Estimates from a network trained on simulations

Crystal, Symmetry, Functional, Bulk modulus −V(∂P/∂V) [GPa]
Sr2AuSi2, C2/m, ML-r2SCAN meta-GGA, 51